formula; space group; system; functional; remark; result
Rb2TeS2; P63; -; ML-r2SCAN+rVV10; -; mean electron effective mass 0.7 electron masses
CsTbSiS4; P212121; -; ML-evGW0; 4f levels left out; predicted band gap 5.0 eV
amorphous Al64Fe20Ba9Ti7 oxide; -; -; ML-r2SCAN+rVV10; a learned potential made the glass; formation energy -3.1 eV/atom
titanium nitride (001) in contact with tin dioxide (101) (rutile type); -; -; ML-r2SCAN+rVV10; this method failed a lab check; work of separation 2.2 J/m²
Pm-3m TmMg(100)/Pnma LaAsTe(001); -; -; ML-r2SCAN+rVV10; this method failed a lab check; work of separation 2.0 J/m²
Pu9Ir3Se8S16; P-1; neutral v_Ir center, Ir-rich; ML-r2SCAN; -; formation energy 2.3 eV
I41/amd Zr9S2(001)/Cmcm yttrium monosilicide (010); -; -; ML-r2SCAN+rVV10; this method failed a lab check; work of separation 2.5 J/m²
PtSn4/O-terminated diamond(110) interface; -; -; ML-r2SCAN with HSE06 band edges; this method failed a lab check; electron barrier 3.8 eV
NbMn4Ga; F-43m; -; ML-r2SCAN; -; plasma frequency 2.4 eV
La2MgInN; P4/mmm; -; ML-r2SCAN; -; plasma frequency 2.1 eV
Pm-3m nickel monoaluminide (110) on top of P-3m1 SrMg2N2(10-11); -; -; ML-r2SCAN+rVV10 with HSE06 band edges; this method failed a lab check; electron barrier 1.8 eV
Bi7Ta3O18; P1; -; ML-r2SCAN; without LO-TO splitting; highest zone-center phonon frequency 865 cm⁻¹